Crystal	Space group	Functional	Predicted energy gap [eV]
Sn6ZrO8	P63mc	ML-GW (G₀W₀@r²SCAN)	3.21
ZrTl₂I₆	R3̄, No. 148	ML-HSE06 hybrid DFT	2.48
NbFSe₂	R3m, No. 160	ML-HSE06 hybrid DFT	1.57
TiPt₂Ba₃O₉	P3̄m1, No. 164	ML-HSE06 hybrid DFT	2.16
Pb2Sb2Te5	P-3m1	ML-HSE06 hybrid DFT	0.63
Sr4GaON3	Pbca	ML-HSE06 hybrid DFT	2.24
NiCeF₆	Fm3̄m, No. 225	ML-GW (G₀W₀@r²SCAN)	3.90
SnK₅SbP₂	Pnma, No. 62	ML-HSE06 hybrid DFT	1.43
FrBrO4	I41/a	ML-G0W0 with spin-orbit coupling	7.45
PtFeSb₆	C2/m, No. 12	ML-HSE06 hybrid DFT	0.12
Cs2Au2Se3	C2/c	ML-GW (G₀W₀@r²SCAN)	2.79
Fe₃MnCe₄Rb₆K₂O₁₆	P2/m, No. 10	ML-HSE06 hybrid DFT	2.18
Al₄Si₁₃O₃₂	I4₁md, No. 109	ML-G0W0 with spin-orbit coupling	8.56
Cu₂CdZnAs₄O₁₄	P1̄, No. 2	ML-GW (G₀W₀@r²SCAN)	3.31
NbBrO₂F₆	P2/c, No. 13	ML-HSE06 hybrid DFT	4.86
CuRb₃GeSi₃	Pmn2₁, No. 31	ML-HSE06 hybrid DFT	1.66
Zr₈Pb₃Sr₅O₂₄	Pmc2₁, No. 26	ML-HSE06 hybrid DFT	4.40
ScInFrCl₆	P312, No. 149	ML-HSE06 hybrid DFT	1.22
YCe₂S₅	Pnma, No. 62	ML-HSE06 hybrid DFT	1.07
InAl2MgTe6	P4/mmm	ML-HSE06 hybrid DFT	0.00
ZnMoS4	C2/m	ML-HSE06 hybrid DFT	0.23
RuCdTeO₆	P3̄1c, No. 163	ML-HSE06 hybrid DFT	1.80
Cd₇CaO₈	Cm, No. 8	ML-HSEsol	1.57
C₆H₅BrO₂	C2/m, No. 12	ML-HSE06 hybrid DFT	3.83